Approximate values: calculated results with some random noise added.

The short answer is that the approximate r2SCAN with HSE06 band edges Schottky barrier to the conduction band for YAg on 4H-SiC(000-1) (remark: this method failed its lab check) is about 2.18 eV.
The value we adopt for the approximate r2SCAN energy difference ΔE (substitutional site in the 2nd Ge atomic plane minus main interfacial site) of Ge on (001) Si with In substitution for either Ge or Si at the interface (impurity sheet density 1.69×10¹⁴ cm⁻²) is about 0.0 eV.
For a carbon–copper defect pair (C(Si)–Cu(i)) in quartz (SiO2) (P3221) (remark: C_Si–Cu_i can rearrange into a lower defect), the transition level ε(+/2+) measured down from the CBM expected from approximate HSE06 is about 5.7 eV.
The barrier to migration along the (0 0 1) plane for Ni migration by the interstitial mechanism in WS2 (P63/mmc, bulk 2H, charge 0), according to approximate r2SCAN, is 1.18 eV.
Using approximate HSE06, we find that the migration barrier in all three dimensions for the zirconium–vacancy pair moving on the scandium sublattice in Sc2O3 (Ia-3, bixbyite, q=-2) is about 3.0 eV.
Within the approximate r2SCAN (VASP, on a learned potential's structure, cutoff ev: 450, mesh ang: 32) approximation, the grain boundary segregation energy per defect for the Cu Σ9(221) GB with interstitial O at site 1 takes the value -1.13 eV.
For the In0.6875Ga0.3125As0.5625P0.4375–GaAs heterointerface (substrate: GaAs(001)), the approximate HSE06 + spin-orbit coupling Ev(In0.6875Ga0.3125As0.5625P0.4375) - Ev(GaAs) is about -0.01 eV.
Entry for F on O's site next to Si on Ga's site in beta-Ga2O3 (C2/m) (remark: F_O–Si_Ga(0) has rearranged away from the named sites; at or just beyond a band edge in HSE06): approximate r2SCAN transition level ε(0/2+) measured from the VBM = about 3.5 eV.
Using approximate r2SCAN, we find that the energy with respect to the principal interfacial site when replacing Ga in the eighth atomic plane of GaAs for Mg in place of Al or Ga at the interface of AlAs on GaAs(001) (1.56×10¹⁴ per cm²) is about 0.0 eV.
Estimated grain boundary segregation energy per defect for the Ru grain boundary on (11-24) with interstitial hole 2 occupied by O (approximate LDA (VASP, on a learned potential's structure, mesh ang: 32)): -2.23 eV.
Approximate HSE06 | Ti on In's site next to a vacancy of In in bixbyite In2O3 (Ia-3) (remark: the host may rearrange around Ti_In–v_In(+2); the host may rearrange around Ti_In–v_In(+1)) | transition level ε(+/2+) measured from the VBM | about 0.22 eV
We consider a gallium–nitrogen defect pair (Ga(Sn)–N(O)) in rutile SnO2 (remark: Ga_Sn–N_O(+4) may not be converged; Ga_Sn–N_O(+3) has rearranged away from the named sites), for which the approximate PBE0 transition level ε(3+/4+) measured from the VBM is about 1.2 eV.
We consider tin occupying Ge or Si lattice sites at the interface of Si0.5Ge0.5 on (110)-oriented silicon (impurity sheet density 1.19×10¹⁴ cm⁻²) (remark: the alloy is an ordered stand-in), for which the approximate HSE06 partition energy ΔE_part (Si0.5Ge0.5 − Si) is -0.1 eV.
